None of the values below was calculated or measured; each is a machine-learned estimate of what the named method would yield. Some random noise has been added.

The dopant segregation energy obtained with surrogate r²SCAN for Pt2Si on Si (110) with Be occupying one Si site at the interface (remark: an idealized interface) is -1.5 eV.
The surrogate HSE06 E_bind for neutral pair from neutral constituents (> 0 is attractive) for the V_Cu–O_i center in cuprite copper(I) oxide is 0.2 eV.
We report the surrogate r²SCAN relaxed separation work (lower of the values for leaving the impurity on the film or on the substrate) for a layer of CoAl (110) on a substrate of C54-type TiSi2 (111) with B at 0.19 monolayer coverage sandwiched between them (remark: not checked against measurements) as 2.9 J/m².
We report the surrogate r²SCAN solute segregation energy (energy with the dopant at its preferred interface site less that with it in the semiconductor) for the Hf_i defect at the junction of ZrGe2 (C49) and SiGe (100) (remark: an idealized interface) as about -2.37 eV.
For an interface between EuSi2 (ThSi2 type) and Ge (110) containing Na at an interstitial site (remark: an idealized interface), the segregation energy (negative when the best interface site is more stable than a site inside the semiconductor) expected from surrogate r²SCAN is about -1.39 eV.
Within the surrogate r²SCAN approximation, the best-site segregation energy for substitutional Bi at the boundary between SiGe (100) and a film of amorphous Nb0.9Ti0.1O2.45 (remark: an idealized interface; a learned potential made the glass) takes the value -1.28 eV.
Going by surrogate r²SCAN, the interface segregation energy (referenced to the dopant inside the semiconductor, negative if the best interface site attracts it) for interstitial Ag at an interface site in the Zr5Si3/Ge (110) stack (remark: an idealized interface) should be -2.1 eV.
Surrogate HSE06 | C on Zr's site next to Te on O's site in monoclinic ZrO2 (P21/c) | Eb (energy cost of separating the pair) for neutral pair from neutral constituents | 1.24 eV
[surrogate r2SCAN+rVV10] The work of separation (relaxed, with the impurity staying on whichever surface gives the lower energy) for NiAl (110) on CoSi2 (111) with an amount of S equivalent to 1/4 ML where the two meet (remark: this method has passed no lab check, and failed one on pairs that react) is about 1.2 J/m².
Within the surrogate HSE06 approximation, the E_bind for neutral pair from neutral constituents (energy cost of separating the pair) for the Au_i–Na_i center in monoclinic hafnium(IV) oxide takes the value 3.0 eV.
